Compound  Space group  Case  Theory  E<sub>f</sub> (close antisite pair) [eV]
DyCuAu  I4mm, #107  Au–Cu antisite pair, charge: 0  ML-r2SCAN meta-GGA  0.30
Cs<sub>2</sub>LiInF<sub>6</sub>  Fm-3m, #225  Cs–Li antisite pair, charge: 0  ML-r2SCAN meta-GGA  2.51
Sc<sub>10</sub>Al<sub>3</sub>Ge<sub>3</sub>As<sub>6</sub>  R3m, #160  As–Al antisite pair, charge: 0  ML-r2SCAN meta-GGA  2.10
La2Co(SeO3)4  P21/c  Co and La on each other's sites, charge: 0  ML-r2SCAN meta-GGA  2.20
MgIr<sub>2</sub>Ga<sub>2</sub>  I4/mmm, #139  Ir–Ga antisite pair, charge: 0  ML-r2SCAN meta-GGA  2.17
Sc5Si3  P63/mcm  Sc and Si on each other's sites, charge: 0  ML-r2SCAN meta-GGA  4.85
Ru2Sb  I4/mcm  Sb and Ru on each other's sites, charge: 0  ML-r2SCAN meta-GGA  2.30
ordered WIn<sub>0.5</sub>Ga<sub>0.5</sub>  P6<sub>3</sub>/mmc, #194  In–W antisite pair, charge: 0  ML-r2SCAN meta-GGA  2.06
BiPo<sub>2</sub>O<sub>5</sub>F  P3m1, #156  Po–Bi antisite pair, charge: 0  ML-r2SCAN meta-GGA  0.06
ZnGa2SnAs4  I-42m  Ga and Sn on each other's sites, charge: 0  ML-r2SCAN+rVV10  0.23
BaPd2  P6/mmm  Pd and Ba on each other's sites, charge: 0  ML-r2SCAN meta-GGA  5.11
Ti<sub>2</sub>CO<sub>2</sub>  Cm, #8  Ti–C antisite pair, charge: 0  ML-r2SCAN meta-GGA  5.49